Values estimated by a neural network for known or invented materials

Within ML-r²SCAN with HSE06's shift, amorphous Co53B47 oxide (remark: a learned potential made the glass; this method failed a lab check) is found to have a predicted Tauc gap of 4.03 eV.
Within an ML model of the study of adsorption in HSE06 (starting from r²SCAN+rVV10's structures), the (10-12) facet of hexagonal BaNiAs [P63/mmc] is found to have an adsorption energy of CO by HSE06 of -1.81 eV.
Within ML-r2SCAN, Hf3Ni4Bi4 [I-42m] (remark: without LO-TO splitting) is found to have a highest zone-center phonon frequency of 220 cm-1.
the Cd (0001)/single-layer α-In2Se3 (octahedral In down) junction was studied in ML-r²SCAN+rVV10 with HSE06 band edges (remark: this method failed a lab check), where its electron barrier equals -0.57 eV.
Within ML-HSE06, monoclinic cesium molybdate [C2] is found to have an electronic permittivity of 2.60.
Within ML-HSE06, antisite Na on the Cd sublattice in orthorhombic NaCdCl3 [Pnma] (remark: further charges may be stable) is found to have a transition level above valence band (0/-1) of 0.77 eV.
Within ML-r²SCAN+rVV10 with HSE06 band edges, Fm-3m NdTe(100) on Pnma BaSi2O5(100) (remark: this method failed a lab check; 4f levels left out) is found to have an electron barrier of 1.73 eV.
The (2 3 1) facet of orthorhombic MgB2C [Amm2] was studied in ML-r2SCAN, where its work function equals 3.69 eV.
tetragonal ordered Mg0.5Cd0.25Zn0.25S [I-42m] was studied in ML-r2SCAN (remark: without LO-TO splitting), where its highest zone-center phonon frequency equals 350 cm-1.
monoclinic Ti(SeO3)2 [P21/c] was studied in ML-r²SCAN+U (remark: without LO-TO splitting), where its highest zone-center phonon frequency equals 918 cm-1.
amorphous Ge69Si15B12Ca4 oxide was studied in ML-r2SCAN (remark: a learned potential made the glass), where its static dielectric constant equals 5.59.
amorphous Al72Mg28 oxynitride with 55% N was studied in ML-r²SCAN+rVV10 (remark: a learned potential made the glass), where its density equals 2.97 g/cm³.